Predictions of a model fitted to DFT:

amorphous Zn68Sn20Al12 oxide
functional: ML-r2SCAN+rVV10
remark: a learned potential made the glass
Young's modulus: 108 GPa

a-Sb–Te–Se (14 at.% Sb, 13 at.% Te and 73 at.% Se)
functional: ML-r2SCAN+rVV10
remark: a learned potential made the glass
Young's modulus: 15.8 GPa

a-Ga–Ge–Sb (33 at.% Ga, 29 at.% Ge and 38 at.% Sb)
functional: ML-r2SCAN+rVV10
remark: a learned potential made the glass
Young's modulus: 59 GPa

a-Zn–Ge–Se (3 at.% Zn, 17 at.% Ge and 80 at.% Se)
functional: ML-r2SCAN+rVV10
remark: a learned potential made the glass
Young's modulus: 13.4 GPa

amorphous lanthanum hafnium silicon oxide (Hf/(La+Hf+Si) = 0.11, Si/(La+Hf+Si) = 0.08)
functional: ML-r2SCAN+rVV10
remark: a learned potential made the glass
Young's modulus: 84 GPa

amorphous Si50C30H16O4 at 1.943 g/cm³
functional: ML-r2SCAN+rVV10
remark: a learned potential made the glass
Young's modulus: 87 GPa

a-Ti–H (79 at.% Ti and 21 at.% H, mass density 2.288 g cm⁻³)
functional: ML-r2SCAN+rVV10
remark: a learned potential made the glass
Young's modulus: 109 GPa

amorphous Y67Sc33 oxide
functional: ML-r2SCAN+rVV10
remark: a learned potential made the glass
Young's modulus: 119 GPa

a-Fe–Co–B (56 at.% Fe, 37 at.% Co and 7 at.% B)
functional: ML-DFT (r2SCAN)
remark: a learned potential made the glass; the modulus is about 15% above a fully relaxed glass's
Young's modulus: 157 GPa

amorphous niobium aluminum oxide (Al/(Nb+Al) = 0.09)
functional: ML-r2SCAN+rVV10
remark: a learned potential made the glass
Young's modulus: 66 GPa

a-Zr–Au–Fe (64 at.% Zr, 22 at.% Au and 14 at.% Fe)
functional: ML-DFT (r2SCAN)
remark: a learned potential made the glass; the modulus is about 15% above a fully relaxed glass's
Young's modulus: 73 GPa

a-In–Sb–Te (5 at.% In, 18 at.% Sb and 77 at.% Te)
functional: ML-r2SCAN+rVV10
remark: a learned potential made the glass
Young's modulus: 20.9 GPa

a-W–C–F (8 at.% W, 82 at.% C and 10 at.% F, mass density 1.926 g cm⁻³)
functional: ML-r2SCAN+rVV10
remark: a learned potential made the glass
Young's modulus: 167 GPa

a-Fe–Ta–B (61 at.% Fe, 28 at.% Ta and 11 at.% B)
functional: ML-DFT (r2SCAN)
remark: a learned potential made the glass; the modulus is about 15% above a fully relaxed glass's
Young's modulus: 160 GPa

a-Al–Fe–B (45 at.% Al, 43 at.% Fe and 12 at.% B)
functional: ML-DFT (r2SCAN)
remark: a learned potential made the glass; the modulus is about 15% above a fully relaxed glass's
Young's modulus: 142 GPa

a-As–Te–Se–S (23 at.% As, 17 at.% Te, 32 at.% Se and 28 at.% S)
functional: ML-r2SCAN+rVV10
remark: a learned potential made the glass
Young's modulus: 14.8 GPa

a-SiPCaO$_{x}$ (Si:P:Ca = 60:34:6)
functional: ML-r2SCAN+rVV10
remark: a learned potential made the glass
Young's modulus: 57 GPa

a-Al–Te (39 at.% Al and 61 at.% Te)
functional: ML-r2SCAN+rVV10
remark: a learned potential made the glass
Young's modulus: 29.2 GPa

a-N–S (47 at.% N and 53 at.% S, mass density 2.550 g cm⁻³)
functional: ML-r2SCAN+rVV10
remark: a learned potential made the glass
Young's modulus: 67 GPa

a-C:H (43 at.% H, mass density 2.467 g cm⁻³)
functional: ML-r2SCAN+rVV10
remark: a learned potential made the glass
Young's modulus: 395 GPa

a-As–Sb–Te (33 at.% As, 11 at.% Sb and 56 at.% Te)
functional: ML-r2SCAN+rVV10
remark: a learned potential made the glass
Young's modulus: 20.1 GPa

a-Ga–In–Se (17 at.% Ga, 17 at.% In and 66 at.% Se)
functional: ML-r2SCAN+rVV10
remark: a learned potential made the glass
Young's modulus: 29.1 GPa

a-TiAlZrO$_{x}$ (Ti:Al:Zr = 52:27:21)
functional: ML-r2SCAN+rVV10
remark: a learned potential made the glass
Young's modulus: 136 GPa

a-HfMgTiO$_{x}$ (Hf:Mg:Ti = 59:36:5)
functional: ML-r2SCAN+rVV10
remark: a learned potential made the glass
Young's modulus: 141 GPa